# ML estimates

At the ML model of a learned potential level, a-Si0.36Al0.35La0.29O1.68 shows a density of 3.81 g/cm³.

According to an ML model of a learned potential, amorphous silicon tantalum yttrium oxynitride (Ta/(Si+Ta+Y) = 0.19, Y/(Si+Ta+Y) = 0.11, N/(N+O) = 0.3) has a density of 3.99 g/cm³.

At the ML model of a learned potential level, amorphous Sb90Ta10 oxide shows a density of 4.67 g/cm³.

According to an ML model of a learned potential, amorphous Si76Sr13La11 oxide has a density of 3.00 g/cm³.